Surrogate-model predictions

| Compound | Space group | Case | Functional | Result |
|---|---|---|---|---|
| beta-Si3N4 | P63/m | B_Si-Se_N pair | ML-estimated HSE06 | complex binding energy for total charge 0 1.69 eV |
| HfO2 | Pca21 | Ba substituting for Hf next to substitutional K on the Hf site | estimated HSE06 | charge-conserving binding energy for Ba_Hf(-2) + K_Hf(-3) → Ba_Hf–K_Hf(-5) -0.33 eV |